Rough figures, taken from calculations and perturbed at random.

Evaluating the (+/−) transition level below the conduction band for the S<sub>O</sub>-H<sub>i</sub> associate in monoclinic hafnia (remark: a level of S_O–H_i may be missing) with approximate HSE gives 1.53 eV.
With the approximate HSE06 + SOC functional, the E<sub>v</sub>(first layer) - E<sub>v</sub>(second layer) for AlAs0.3125P0.6875/GaAs0.9375P0.0625 on GaAs(001) works out to about -0.9 eV.
Turning to the Hf<sub>Si</sub>-V<sub>N</sub> associate in beta-silicon nitride, the approximate HSE E<sub>bind</sub> for neutral pair from neutral constituents (isolated defects minus complex) amounts to 1.97 eV.
In the approximate r²SCAN description of Se replacing As at the interface between Al<sub>0.5</sub>Ga<sub>0.5</sub>As and the GaAs(001) substrate (1.56·10¹⁴ at./cm²), the energy to transfer the dopant from the Al<sub>0.5</sub>Ga<sub>0.5</sub>As interior to the interface is 0.1 eV.
Within approximate HSE, the (2+/+) double donor level below the conduction band for Ti on Hf's site next to a vacancy of Hf in HfSiO4 (I41/amd) (remark: the host may rearrange around Ti_Hf–v_Hf(+2); the host may rearrange around Ti_Hf–v_Hf(+1)) comes to 6.2 eV.
The approximate r²SCAN+rVV10 with HSE06 band edges functional places the E<sub>v</sub>(film) - E<sub>v</sub>(substrate) for the AlP (110) (F-43m)/SrMg<sub>2</sub>As<sub>2</sub> (0001) (P-3m1) heterojunction at -0.09 eV.
We report the approximate PBE0 E<sub>bind</sub> for (Mg<sub>Hf</sub>-Nb<sub>Hf</sub>)<sup>2-</sup> from Mg<sub>Hf</sub><sup>2-</sup> + Nb<sub>Hf</sub><sup>0</sup> (isolated defects minus complex) for Mg on Hf's site next to Nb on Hf's site in monoclinic HfO2 (P21/c) as 0.31 eV.
The approximate HSE functional places the relative energy ΔE at the substitutional Si site in the third atomic layer of Si<sub>0.25</sub>Ge<sub>0.75</sub> (main interface site taken as zero) for Te substituting for Ge or Si at the interface of Ge grown on Si<sub>0.25</sub>Ge<sub>0.75</sub>(001) (1.59·10¹⁴ at./cm²) (remark: the alloy is an ordered stand-in) at about -0.03 eV.
We report the approximate HSE06 + SOC E<sub>v</sub>(first layer) - E<sub>v</sub>(second layer) for a CdS<sub>1−x</sub>Se<sub>x</sub> (x = 0.375)/MgSe heterostructure on ZnTe(001) as about 0.6 eV.
Question: For Al0.5Ga0.5As0.125P0.875/Al0.1875Ga0.8125P on GaP(110), what is the E<sub>c</sub>(second layer) - E<sub>c</sub>(first layer) in approximate HSE06 + SOC? Answer: about 0.39 eV.
Density functional theory with approximate r²SCAN puts the migration energy for two-dimensional diffusion in the (0 0 1) plane for vacancy-mediated Cr diffusion on the Ti sublattice in titanium (Ti) (P6<sub>3</sub>/mmc, hcp) at about 1.01 eV.
With exchange and correlation described by approximate HSE, the (+/0) donor level below the conduction band for the point defect Sc<sub>Hf</sub> in baddeleyite-type hafnia (remark: the host may rearrange around Sc_Hf(+1)) is about 5.42 eV.
Within approximate HSE, the E<sub>bind</sub> for neutral pair from neutral constituents (isolated defects minus complex) for the V<sub>O</sub>-V<sub>Zr</sub> associate in ordered Hf<sub>0.5</sub>Zr<sub>0.5</sub>O<sub>2</sub> (Pc, compositionally ordered alloy) (remark: the host may rearrange around v_O–v_Zr(0); v_Zr(0) can rearrange into a lower defect; the host may rearrange around v_Zr(0); v_Zr can rearrange into a lower defect) comes to about 5.9 eV.
For the E<sub>bind</sub> for (V<sub>Al</sub>-V<sub>O</sub>)<sup>+</sup> from V<sub>Al</sub><sup>-</sup> + V<sub>O</sub><sup>2+</sup> (isolated defects minus complex) for the V<sub>Al</sub>-V<sub>O</sub> associate in alpha-aluminum oxide (remark: v_Al can rearrange into a lower defect), the approximate PBE0 value is 2.82 eV.
Going by approximate PBE0, the (5+/+) transition level above the valence band for C on O's site next to La on Hf's site in HfO2 (Pca21) (remark: the host may rearrange around C_O–La_Hf(+5); C_O–La_Hf(+5) may not be converged) should be about 2.69 eV.
The value we adopt for the approximate HSE E<sub>bind</sub> for neutral pair from neutral constituents (isolated defects minus complex) of the Be<sub>B</sub>-C<sub>B</sub> associate in h-boron nitride is 4.26 eV.
Question: For N on O's site next to Zr on Al's site in alpha-Al2O3 (R-3c), what is the E<sub>bind</sub> for (N<sub>O</sub>-Zr<sub>Al</sub>)<sup>0</sup> from N<sub>O</sub><sup>-</sup> + Zr<sub>Al</sub><sup>+</sup> (isolated defects minus complex) in approximate PBE0? Answer: about 1.06 eV.
Density functional theory with approximate r²SCAN+rVV10 with HSE06 band edges puts the E<sub>v</sub>(bottom layer) - E<sub>v</sub>(top layer) for a BiOCl/WSeS heterobilayer (remark: this method failed a lab check: barrier for holes) at about 2.3 eV.
